Formula; Space group; Method; Transverse sound speed [km/s]
Th3Fe2Cu4; C2/m; ML-DFT (r2SCAN); 1.52
Pd9Ni3In4Sc16; I4_1md; ML-DFT (r2SCAN); 2.45
BeCd4Se5; I-4; ML-r²SCAN+rVV10; 1.87
CuSr4; I4/m; ML-DFT (r2SCAN); 1.64
YZn2Al4; Cmmm; ML-DFT (r2SCAN); 3.04
Cu3V3N; Fd-3m; ML-DFT (r2SCAN); 3.84
Mg4Ge; P3_121; ML-DFT (r2SCAN); 2.63
SrLa3Ti4; P4/mmm; ML-DFT (r2SCAN); 2.06
Ir10CoCr2Mn2Mg3; P1; ML-DFT (r2SCAN); 2.71
Au2Ni14FeTi7Mg24; I4/mmm; ML-DFT (r2SCAN); 3.13
BPt3Si2; P6_3/mmc; ML-DFT (r2SCAN); 2.26
SrCaSb4In2; P-6m2; ML-DFT (r2SCAN); 1.84
CaSr7N3; P3m1; ML-r²SCAN+rVV10; 1.78
In4V2Ti; I4/mmm; ML-DFT (r2SCAN); 2.76
Pt8Al3Ca6N18; P-1; ML-DFT (r2SCAN); 2.84
Zn10Ca3CsAs6P3; P-1; ML-r²SCAN+rVV10; 2.63
AgGeSbSe3; P3_1; ML-DFT (r2SCAN); 1.45
LaY2Cu2Al7; R-3m; ML-DFT (r2SCAN); 3.82
12H-Ru2Mn2Ba6Na2O17; -; ML-r²SCAN+U; 2.74
Mo4PdAu; Pmma; ML-DFT (r2SCAN); 2.73
Cu4Sr3Sb4; C2/m; ML-r²SCAN+rVV10; 2.33
Co2Ga; Pnma; ML-DFT (r2SCAN); 2.78
Sc7Ti34Hg3N33; Pm; ML-DFT (r2SCAN); 4.74
Ni3MnP4O16; Pm; ML-r²SCAN+U; 3.95